# Machine-learning estimates for known or invented materials

An aluminum dopant on a magnesium site (Al(Mg)) in MgMnTe2 in I-42d (at the chemical potential limit most favorable to the defect) was studied in ML-r2SCAN+rVV10 with HSE06 band edges (remark: further charges may be stable), where its formation energy with Fermi level at valence band top (charge +1) equals -1.30 eV.
Within ML-r2SCAN+rVV10 with HSE06 band edges, Ti on Tb's site in KTbS2 in R-3m (in the growth that favours it most) (remark: further charges may be stable) is found to have a formation energy with Fermi level at valence band top (charge +1) of -1.11 eV.
A carbon dopant on an oxygen site (C(O)) in Rh2O3(II)-type Ga2O3 (at the chemical potential limit most favorable to the defect) was studied in ML-r2SCAN with HSE06 band edges (remark: further charges may be stable), where its formation energy with Fermi level at valence band top (charge +1) equals 2.37 eV.
Within ML-r2SCAN with HSE06 band edges, a selenium dopant on a phosphorus site (Se(P)) in Zn2SnSiP4 in I-4 (at the chemical potential limit most favorable to the defect) (remark: further charges may be stable) is found to have a formation energy with Fermi level at valence band top (charge +1) of -0.20 eV.
Within ML-r2SCAN+rVV10 with HSE06 band edges, Ga on S's site in MnGa2S4 in C2/c (in the growth that favours it most) (remark: further charges may be stable) is found to have a formation energy with Fermi level at valence band top (charge +1) of 1.22 eV.
Within ML-r2SCAN+rVV10 with HSE06 band edges, O on P's site in Ba3SnP3 in P21/c (in the growth that favours it most) (remark: further charges may be stable) is found to have a formation energy with Fermi level at valence band top (charge +1) of 0.96 eV.
Within ML-r2SCAN with HSE06 band edges, a tin dopant on a gallium site (Sn(Ga)) in Ag2Ga2SeS3 in C2 (at the chemical potential limit most favorable to the defect) (remark: further charges may be stable) is found to have a formation energy with Fermi level at valence band top (charge +1) of -0.54 eV.
Interstitial S in SrZnS2 in P-4m2 (in the growth that favours it most) was studied in ML-r2SCAN with HSE06 band edges (remark: further charges may be stable), where its formation energy with Fermi level at valence band top (charge +1) equals 0.32 eV.
A strontium dopant on a tellurium site (Sr(Te)) in BaTe3 in P-42_1m (at the chemical potential limit most favorable to the defect) was studied in ML-r2SCAN+rVV10 with HSE06 band edges (remark: further charges may be stable), where its formation energy with Fermi level at valence band top (charge +1) equals 1.59 eV.
Within ML-r2SCAN with HSE06 band edges, a fluorine dopant on an oxygen site (F(O)) in MgSeO3 in Pnma (at the chemical potential limit most favorable to the defect) (remark: further charges may be stable) is found to have a formation energy with Fermi level at valence band top (charge +1) of -0.67 eV.
Within ML-r2SCAN+rVV10 with HSE06 band edges, an aluminum dopant on a cadmium site (Al(Cd)) in CdZn3Te4 in P-43m (at the chemical potential limit most favorable to the defect) (remark: further charges may be stable) is found to have a formation energy with Fermi level at valence band top (charge +1) of -0.93 eV.
Within ML-r2SCAN with HSE06 band edges, a nitrogen dopant on an oxygen site (N(O)) in NaZnPO4 in P2_1/c (at the chemical potential limit most favorable to the defect) (remark: further charges may be stable) is found to have a formation energy with Fermi level at valence band top (charge +1) of 1.50 eV.
A hydrogen interstitial (H(i)) in Ca3Pb2P4 in P2_1/c (at the chemical potential limit most favorable to the defect) was studied in ML-r2SCAN with HSE06 band edges (remark: further charges may be stable), where its formation energy with Fermi level at valence band top (charge +1) equals 0.56 eV.
Within ML-r2SCAN+rVV10 with HSE06 band edges, a cobalt dopant on a cadmium site (Co(Cd)) in Cd4TeSe3 in P-43m (at the chemical potential limit most favorable to the defect) (remark: further charges may be stable) is found to have a formation energy with Fermi level at valence band top (charge +1) of 0.41 eV.
Within ML-r2SCAN with HSE06 band edges, Co on Ga's site in Ga3AlO6 in P-1 (in the growth that favours it most) (remark: further charges may be stable) is found to have a formation energy with Fermi level at valence band top (charge +1) of -0.79 eV.
A lithium dopant on a zinc site (Li(Zn)) in Zn2SeS in P-4m2 (at the chemical potential limit most favorable to the defect) was studied in ML-r2SCAN with HSE06 band edges (remark: further charges may be stable), where its formation energy with Fermi level at valence band top (charge +1) equals 1.55 eV.
Antisite nitrogen on the silicon sublattice (N(Si)) in Ba3Sr2Si2N6 in C2/c (at the chemical potential limit most favorable to the defect) was studied in ML-r2SCAN with HSE06 band edges (remark: further charges may be stable), where its formation energy with Fermi level at valence band top (charge +1) equals 2.53 eV.
Within ML-r2SCAN+rVV10 with HSE06 band edges, F vacancy in TiF4 in I4/mmm (in the growth that favours it most) (remark: further charges may be stable) is found to have a formation energy with Fermi level at valence band top (charge +1) of -4.09 eV.
F on O's site in LiGdTe2O8 in P2/c (in the growth that favours it most) was studied in ML-r2SCAN with HSE06 band edges (remark: further charges may be stable), where its formation energy with Fermi level at valence band top (charge +1) equals -1.70 eV.
Antisite carbon on the boron sublattice (C(B)) in CdB2C2 in I4/mcm (at the chemical potential limit most favorable to the defect) was studied in ML-r2SCAN with HSE06 band edges (remark: further charges may be stable), where its formation energy with Fermi level at valence band top (charge +1) equals -0.18 eV.
Antisite sulfur on the selenium sublattice (S(Se)) in Ba2GeS2Se2 in P2_1/m (at the chemical potential limit most favorable to the defect) was studied in ML-r2SCAN+rVV10 with HSE06 band edges (remark: further charges may be stable), where its formation energy with Fermi level at valence band top (charge +1) equals -0.05 eV.
Within ML-r2SCAN with HSE06 band edges, a hydrogen interstitial (H(i)) in Np2OCl8 in Immm (at the chemical potential limit most favorable to the defect) (remark: further charges may be stable) is found to have a formation energy with Fermi level at valence band top (charge +1) of -0.88 eV.
A tungsten dopant on a tantalum site (W(Ta)) in ZnTaO3F in P-1 (at the chemical potential limit most favorable to the defect) was studied in ML-r2SCAN with HSE06 band edges (remark: further charges may be stable), where its formation energy with Fermi level at valence band top (charge +1) equals -3.08 eV.
Within ML-r2SCAN with HSE06 band edges, a hydrogen interstitial (H(i)) in Ba2GeO4 in P2_1/c (at the chemical potential limit most favorable to the defect) (remark: further charges may be stable) is found to have a formation energy with Fermi level at valence band top (charge +1) of -2.19 eV.
A vacant bismuth site (Vac(Bi)) in ScMg2Bi2 in P-3m1 (at the chemical potential limit most favorable to the defect) was studied in ML-r2SCAN+rVV10 with HSE06 band edges (remark: further charges may be stable), where its formation energy with Fermi level at valence band top (charge +1) equals 1.65 eV.
A niobium dopant on a titanium site (Nb(Ti)) in ZrTiO4 in P2/c (at the chemical potential limit most favorable to the defect) was studied in ML-r2SCAN with HSE06 band edges (remark: further charges may be stable), where its formation energy with Fermi level at valence band top (charge +1) equals -2.82 eV.
A hydrogen interstitial (H(i)) in KLiTlBi in R3m (at the chemical potential limit most favorable to the defect) was studied in ML-r2SCAN+rVV10 with HSE06 band edges (remark: further charges may be stable), where its formation energy with Fermi level at valence band top (charge +1) equals 1.33 eV.
As on Si's site in ZrSiO4 in I41/amd (in the growth that favours it most) was studied in ML-r2SCAN with HSE06 band edges (remark: further charges may be stable), where its formation energy with Fermi level at valence band top (charge +1) equals -2.71 eV.
Within ML-r2SCAN+rVV10 with HSE06 band edges, a fluorine dopant on a selenium site (F(Se)) in BaAsSe3 in P2_1/c (at the chemical potential limit most favorable to the defect) (remark: further charges may be stable) is found to have a formation energy with Fermi level at valence band top (charge +1) of 0.48 eV.
Within ML-r2SCAN with HSE06 band edges, a sulfur dopant on an arsenic site (S(As)) in ZnAs2 in P4_32_12 (at the chemical potential limit most favorable to the defect) (remark: further charges may be stable) is found to have a formation energy with Fermi level at valence band top (charge +1) of 0.64 eV.
A nitrogen dopant on an oxygen site (N(O)) in Mg6GeO8 in Fm-3m (at the chemical potential limit most favorable to the defect) was studied in ML-r2SCAN with HSE06 band edges (remark: further charges may be stable), where its formation energy with Fermi level at valence band top (charge +1) equals 2.28 eV.
Within ML-r2SCAN+rVV10 with HSE06 band edges, an indium dopant on a cadmium site (In(Cd)) in Cd4BeSe5 in I-4 (at the chemical potential limit most favorable to the defect) (remark: further charges may be stable) is found to have a formation energy with Fermi level at valence band top (charge +1) of -1.26 eV.